Q: What does ML-r2SCAN give for Co3Ru (space group Pm-3m)?
A: The abs((N_↑ − N_↓)/(N_↑ + N_↓)) at E_F is 57.0 %.

Q: What does ML-r2SCAN give for Sr2Al8V5CuF (space group Amm2)?
A: The C44 is 60.9 GPa.

Q: What does ML-r2SCAN give for YbRuIrIn2 (space group I-4m2)?
A: The imaginary part of the interband dielectric function at 3 eV is 10.5.

Task: estimate the ML-r2SCAN+rVV10 and r2SCAN result for Ag2MgSiTe4 (space group I-4).
Answer: average LO phonon energy 26.6 meV

Q: What does ML-r2SCAN+rVV10 shifted to the HSE06 gap give for CsCa2Br5 (space group I4/mcm)?
A: The real part of the refractive index for E ∥ c at 589 nm is 1.82.

Q: What does ML-r2SCAN+rVV10 shifted to the HSE06 gap give for K4SrGe2Sn6 (space group P312)?
A: The birefringence Δn at 589 nm is 0.97.

Q: What does ML-r2SCAN+rVV10 give for YSi2 (10-10) [P6/mmm] deposited on Gd2O3 (110) [Ia-3]?
A: The interface dipole (ID) is 2.70 eV.

Q: What does ML-HSE06+SOC give for Cd0.3125Mg0.6875Se/In0.5625Al0.4375P on MgS0.3125Se0.6875(001)?
A: The estimated band gap E_g of In0.5625Al0.4375P is 2.06 eV.